Approximate values from a learned model for materials that may not exist.

We ran ML-HSE06 on K6Cr5O15 (C2, #5) and found that its predicted band gap is 2.64 eV.

We ran ML-HSE06 on Ba4MgSnNb2S12 (P-42m, #111) and found that its predicted band gap is 1.85 eV.

We ran ML-G0W0 with spin-orbit coupling on C9H17NO6 (P2_1, #4) and found that its predicted band gap is 8.44 eV.

We ran ML-HSE06 on SrHg2F6 (Immm, #71) and found that its predicted band gap is 3.85 eV.

When Ba8CaReRu2O18 (P3, #143) is calculated with ML-HSE06, the predicted band gap is 1.34 eV.

We ran ML-HSE06 on C14H11Br2N3O2 (P-1, #2) and found that its predicted band gap is 3.37 eV.

We ran ML-HSE06 on Rb2PbTeO6 (Pnn2, #34) and found that its predicted band gap is 2.04 eV.

We ran ML-HSE06 on NaZnLaF6 (P3, #143) and found that its predicted band gap is 8.28 eV.

When Sr3NdF9 (P4mm, #99) is calculated with ML-HSE06 (remark: 4f levels left out), the predicted band gap is 8.75 eV.

When AgLa2AsS2 (R-3m) is calculated with ML-HSE06, the predicted band gap is 1.38 eV.

We ran ML-HSE06 on K3Cu2Cl6 (Immm, #71) and found that its predicted band gap is 0.00 eV.

When InNHCl (P2_12_12_1, #19) is calculated with ML-HSE06+D3, the predicted band gap is 3.22 eV.